{"formula": "amorphous 73.4SiO2·22.2Y2O3·4.4La2O3", "xc": "ML-r²SCAN+rVV10", "remark": "a learned potential made the glass", "Young's modulus (Y) [GPa]": 85}
{"formula": "Mo1 W2", "sg": "No. 51", "case": "W diffusion via vacancies, path: the easiest", "xc": "ML-r²SCAN on a learned potential's paths", "barrier height for migration [eV]": 2.0}
{"formula": "monoclinic BiO2 (111)/rhombohedral Cs2O (0001) heterointerface, fit 2", "xc": "ML-r²SCAN+rVV10 with HSE06 band edges", "valence band offset ΔEv (positive if lower in Cs2O) [eV]": -1.6}
{"formula": "Pd3Ge2Te2 homobilayer", "xc": "ML-r²SCAN+rVV10", "remark": "this method failed a lab check", "work of adhesion [J/m²]": 0.54}
{"formula": "Hg0.625Zn0.375Se/Hg0.375Zn0.625Te on Zn0.4375Cd0.5625Se(001)", "xc": "ML-HSE06+SOC", "remark": "this method failed a lab check", "conduction band offset ΔEc (positive if lower in Hg0.625Zn0.375Se) [eV]": 1.2}
{"formula": "ZrTi on amorphous SiO2", "xc": "ML-r2SCAN", "remark": "a learned potential made the glass; this method failed a lab check", "eWF [eV]": 3.7}
{"formula": "CsRb2CrH6", "sg": "Fm-3m", "xc": "ML-r2SCAN", "hole effective mass mh* [m_0]": 35}
{"formula": "MgMo/amorphous Al2O3 interface, with 4.5 O/nm² at the interface", "xc": "ML-r2SCAN", "remark": "a learned potential made the glass", "work of adhesion Wad for rigid separation [J/m²]": 2.5}
{"formula": "SrMg2CdGe", "sg": "I4mm", "xc": "ML-r2SCAN", "intraband plasma frequency [eV]": 4.2}
{"formula": "amorphous 56La2O3·27.5B2O3·16.5MgO", "xc": "ML-r²SCAN with HSE06's shift", "remark": "a learned potential made the glass; this method failed a lab check", "estimated Tauc-plot optical bandgap [eV]": 5.5}
{"formula": "Bi2 Nb1 Ni1 O9 V1", "sg": "No. 117", "xc": "ML-r²SCAN+U", "enthalpy of formation [eV atom⁻¹]": -2.0}
{"formula": "Co2 Ga1 Y1", "sg": "No. 51", "case": "Co diffusion via vacancies, path: the easiest", "xc": "ML-r²SCAN on a learned potential's paths", "barrier height for migration [eV]": 1.2}